Surrogate-model predictions

Task: estimate the ML-r²SCAN+rVV10 result for RbBr(110) on RuAl2(111).
Answer: work of separation (WoS) 0.36 J/m2

Task: estimate the ML-r²SCAN+rVV10 result for Na(100) on PbBrF(001) (remark: this method failed a lab check: work of separation).
Answer: work of separation (WoS) 0.33 J/m2

Q: What does ML-r²SCAN+rVV10 give for Nb3Sn(111) on Cs2PtCl6(111) (remark: this method failed a lab check: work of separation)?
A: The work of separation (WoS) is 1.47 J/m2.

Q: What does ML-r²SCAN+rVV10 give for BaCu2S2(001) on KO(111)?
A: The work of separation (WoS) is 0.66 J/m2.